Rough figures, taken from calculations and perturbed at random.

For N on C's site next to interstitial H in C (Fd-3m), the pair binding energy (N$_{C}$[0] + H$_{i}$[0] → (N$_{C}$-H$_{i}$)[0], positive = bound) at the approximate r²SCAN level of theory is about 3.44 eV.
Result for Te on As's site next to a vacancy of In in CuAu-I ordered InGaAs2 (P-4m2, an ordered alloy) (remark: v_In can rearrange into a lower defect), approximate HSE level, pair binding energy (neutral pair from neutral constituents, positive = bound): 1.55 eV.
According to approximate r²SCAN, the impurity-vacancy binding energy (positive for attraction) for diffusion of ruthenium-site palladium via ruthenium vacancies in hcp ruthenium equals 0.35 eV.
If approximate HSE is used for a complex of the germanium vacancy and a tin atom occupying a germanium lattice site (V$_{Ge}$–Sn$_{Ge}$) in zincblende Si$_{0.5}$Ge$_{0.5}$ (ordered alloy phase) (remark: Sn_Ge–v_Ge(0) can rearrange into a lower defect; Sn_Ge(0) can rearrange into a lower defect; v_Ge(0) can rearrange into a lower defect), the resulting pair binding energy (neutral pair from neutral constituents, positive = bound) is about 1.00 eV.
Result for a complex of a nitrogen atom occupying an oxygen lattice site and a lanthanum atom occupying a zirconium lattice site (N$_{O}$–La$_{Zr}$) in monoclinic zirconia (remark: the host may rearrange around La_Zr–N_O(+6); La_Zr–N_O(+6) may not be converged; the host may rearrange around La_Zr(+1)), approximate HSE level, pair binding energy (La$_{Zr}$[+] + N$_{O}$[5+] → (La$_{Zr}$-N$_{O}$)[6+], positive = bound): 1.2 eV.
For diffusion of cobalt-site zirconium via cobalt vacancies in fluorite-type cobalt disilicide, approximate r²SCAN gives the three-dimensional migration energy as about 1.87 eV.
What does approximate HSE give for the (2+/+) charge transition level above the VBM of a complex of phosphorus at a substitutional site and phosphorus at a substitutional site (P$_{Ge}$–P$_{Ge}$) in diamond-cubic germanium (Fd$\bar{3}$m)? 0.02 eV.
Approximate r²SCAN energy of segregation per defect for a (21$\bar{3}$0) grain boundary in Ru with interstitial S at site 1: about -2.77 eV.
